Predictions of a model fitted to DFT for known or invented materials (not first-principles results).

ML-HSE06 + spin-orbit coupling run on In0.75Ga0.25As0.5P0.5/InxAl1−xAs (x = 0.25), strained to AlAs0.375Sb0.625 (110) (remark: this method failed a lab check) finished: valence-band edge of the first layer above that of the second layer = 0.11 eV
ML-HSE06 + spin-orbit coupling run on AlSb/In0.25Al0.75As on In0.875Al0.125As(110) (remark: this method failed a lab check) finished: valence-band edge of the first layer above that of the second layer = 0.57 eV
ML-HSE06 + spin-orbit coupling run on ZnxCd1−xTe (x = 0.875)/In0.4375Al0.5625As0.5Sb0.5, strained to In0.81Al0.19As (001) (remark: this method failed a lab check) finished: valence-band edge of the first layer above that of the second layer = -0.18 eV
ML-HSE06 + spin-orbit coupling run on Al0.6875Ga0.3125As0.5625P0.4375/InxGa1−xP (x = 0.125), strained to InP (001) (remark: this method failed a lab check) finished: valence-band edge of the first layer above that of the second layer = -0.20 eV